Estimates for ideal, clean interfaces

cubic TaN(100)/Mg2Ge(110) junction by estimated r2SCAN+rVV10 (remark: this method failed a lab check: work of separation) -> ideal work of separation 1.5 J/m²
Bi(0001)/CaSnO3(001) (orthorhombic perovskite type) interface by estimated r2SCAN+rVV10 (remark: this method failed a lab check: a work of adhesion's change between two substrates) -> ideal work of separation 0.5 J/m²
Ta2GaC(0001)/SnO2(100) junction by estimated r2SCAN+rVV10 (remark: this method failed a lab check: work of separation) -> ideal work of separation 4.3 J/m²
Y(0001)/ZrO2(111) (baddeleyite structure) interface by estimated r2SCAN+rVV10 (remark: this method failed a lab check: a work of adhesion's change between two substrates) -> ideal work of separation 1.9 J/m²
Pm-3m Ni3Si(111) on Pm-3m BaNbO3(100) by estimated r2SCAN+rVV10 -> ideal work of separation 2.2 J/m²
HfB12(111)/rhombohedral Ga2O3(10-11) junction by estimated r2SCAN+rVV10 (remark: this method failed a lab check: work of separation) -> ideal work of separation 3 J/m²
Fm-3m Co2MnSi(111) on P63/mmc Nb4AlC3(0001) by estimated r2SCAN+rVV10 -> ideal work of separation 4.6 J/m²
C2/m TiO(201) on P4/nmm LaSF(001) by estimated r2SCAN+rVV10 (remark: this method failed a lab check: work of separation) -> ideal work of separation 1.5 J/m²
K2PdCl6(111)/SrZn2P2(0001) junction by estimated r2SCAN+rVV10 -> ideal work of separation 0.7 J/m²
cubic La(111)/MgAu(100) junction by estimated r2SCAN+rVV10 -> ideal work of separation 2.7 J/m²
FeB(001)/Sn(100) junction by estimated r2SCAN+rVV10 -> ideal work of separation 2 J/m²
LaPb3(100)/NiSi(001) junction by estimated r2SCAN+rVV10 -> ideal work of separation 2.1 J/m²